- MnAl$_{2}$TiO$_{6}$ (R3): ML-r²SCAN+U formation energy per atom -3.09 eV per atom
- Sb$_{2}$Te$_{3}$(0001) covered by SrSe(100): ML-r²SCAN+rVV10 (remark: this method failed a lab check) ideal work of separation (W$_{sep}$) 0.33 J m-2
- WB$_{2}$Ga (Pbam): ML-r2SCAN bulk modulus B 231 GPa
- Y3Cu2Sn3 (C2/m), neutral Sn vacancy, Sn-rich: ML-r2SCAN energy of formation 2.18 eV
- RbSc3AlIO9 (Pma2): ML-r²SCAN+U and HSE06 static dielectric constant 12.2
- CdS$_{2}$Se$_{3}$·2H$_{2}$O (P2$_{1}$/c): ML-DD-r²SCANH with spin-orbit coupling estimated band gap 3.29 eV
- TbRuPt (Cmcm): ML-r²SCAN, quasi-harmonic to first order average linear CTE at 300 K (r2SCAN) 8.9 ppm/K
- K$_{2}$NaAu$_{4}$ (R$\bar{3}$m), (02$\bar{2}$1) surface plane: ML-r²SCAN+rVV10 specific surface energy 0.41 J m-2
- K$_{2}$S$_{2}$O$_{7}$ (potassium disulfate) (C2), (001) surface plane: ML-r2SCAN IP 6.86 eV
- Sr$_{2}$FeH$_{6}$ (Fm$\bar{3}$m): ML-r2SCAN high-frequency dielectric constant 4.04
- C10H10Br2N6O2Zn (P21/m): ML-r²SCAN+rVV10 conduction-band effective mass 5.7 m_0
- La(111)/molybdenum disilicide-type WSi$_{2}$(001): ML-r²SCAN+rVV10 (remark: this method failed a lab check) separation work 3.32 J m-2